# Learned estimates of DFT results for possibly hypothetical materials

[ML-DFT-r2SCAN] ordered RhSn0.25Ge0.75 [R3, no. 146]: permittivity at 633 nm (ε2) = 20.5
[ML-r2SCAN+rVV10] C12H12Cl4N2O2Am [P-1, no. 2]: distance to the next conduction band = 0.10 eV
[ML-DFT-r2SCAN] MgCu23Al8 [Fm-3m]: interband ε2 (1.5 eV) = 2.77
[ML-r2SCAN with HSE06 band edges] Ba2InNbO6 [Fm-3m, no. 225], Y_{Ba}, at the defect's most favorable μ limit (remark: further charges may be stable): formation energy with Fermi level at valence band top (charge -1) = 7.15 eV